Surrogate-model predictions

{"compound": "Co2MnAl(100) deposited on InSe(0001) [P6_3/mmc]", "method": "ML-estimated r²SCAN+rVV10", "remark": "this method failed a lab check: work of separation", "work of separation [J m-2]": 1.3}
{"compound": "R-3m Cs2O(0001) on Fm-3m Rb2SnCl6(110)", "method": "ML-estimated r²SCAN+rVV10", "work of separation [J m-2]": 0.3}
{"compound": "Ni(111)/BaWO4(101)", "method": "ML-estimated r²SCAN+rVV10", "remark": "this method failed a lab check: a work of adhesion's change between two substrates", "work of separation [J m-2]": 0.7}
{"compound": "Ta(100) deposited on PrOCl(001)", "method": "ML-estimated r²SCAN+rVV10", "remark": "this method failed a lab check: work of separation", "work of separation [J m-2]": 0.7}
{"compound": "Pm-3m YAg(110) on Fddd Sc2S3(001)", "method": "ML-estimated r²SCAN+rVV10", "remark": "this method failed a lab check: work of separation", "work of separation [J m-2]": 1.9}
{"compound": "Ce(111) on HfSi2(101) (C49 structure)", "method": "ML-estimated r²SCAN+rVV10", "remark": "this method has passed no lab check, and failed one on pairs that react", "work of separation [J m-2]": 2.9}
{"compound": "Si2N2O(010) deposited on FeF2(001)", "method": "ML-estimated r²SCAN+rVV10", "work of separation [J m-2]": 2.4}
{"compound": "R-3m Pt2Te3(0001) on Pnma TaVO5(010)", "method": "ML-estimated r²SCAN+rVV10", "remark": "this method failed a lab check: work of separation", "work of separation [J m-2]": 0.3}
{"compound": "Mg(0001) on NbSi2(0001) (C40 structure)", "method": "ML-estimated r²SCAN+rVV10", "remark": "this method has passed no lab check, and failed one on pairs that react", "work of separation [J m-2]": 2.1}
{"compound": "Ge(111) deposited on AgCuS(001)", "method": "ML-estimated r²SCAN+rVV10", "work of separation [J m-2]": 1.9}
{"compound": "Pm-3m Pd3Sn(111) on P4/mmm TiAlN2(001) [rock salt (100)]", "method": "ML-estimated r²SCAN+rVV10", "work of separation [J m-2]": 2.3}
{"compound": "Ti3AlN(111) deposited on AlB2(0001)", "method": "ML-estimated r²SCAN+rVV10", "work of separation [J m-2]": 5.9}
{"compound": "LaBi(100) deposited on Ta2Se3(10-1)", "method": "ML-estimated r²SCAN+rVV10", "work of separation [J m-2]": 0.6}
{"compound": "YbHg(111) deposited on Pd4Se(100)", "method": "ML-estimated r²SCAN+rVV10", "work of separation [J m-2]": 3.2}
{"compound": "TaNi2(110) deposited on Cu(110)", "method": "ML-estimated r²SCAN+rVV10", "work of separation [J m-2]": 3.7}
{"compound": "Na(111) deposited on Al(111)", "method": "ML-estimated r²SCAN+rVV10", "work of separation [J m-2]": 0.8}
{"compound": "R-3m Sr2NI(0001) on P-1 Bi4O7(010)", "method": "ML-estimated r²SCAN+rVV10", "work of separation [J m-2]": 0.2}
{"compound": "Nd2O2Se(0001) deposited on CaAgP(0001)", "method": "ML-estimated r²SCAN+rVV10", "work of separation [J m-2]": 0.9}
{"compound": "cubic CdSe(100) deposited on K2MgH4(001)", "method": "ML-estimated r²SCAN+rVV10", "work of separation [J m-2]": 0.5}
{"compound": "SrGd2O4(001) deposited on Ba3As14(010)", "method": "ML-estimated r²SCAN+rVV10", "work of separation [J m-2]": 0.8}
{"compound": "YbSi2(10-11) deposited on Tm(10-11)", "method": "ML-estimated r²SCAN+rVV10", "work of separation [J m-2]": 2.5}
{"compound": "Au(111) deposited on AlB2(10-11)", "method": "ML-estimated r²SCAN+rVV10", "work of separation [J m-2]": 2.3}
{"compound": "RuGe(110) deposited on Ca2SnO4(101)", "method": "ML-estimated r²SCAN+rVV10", "work of separation [J m-2]": 1.2}
{"compound": "Nb5Si3(110) deposited on SnTe(110)", "method": "ML-estimated r²SCAN+rVV10", "remark": "this method failed a lab check: work of separation", "work of separation [J m-2]": 2.5}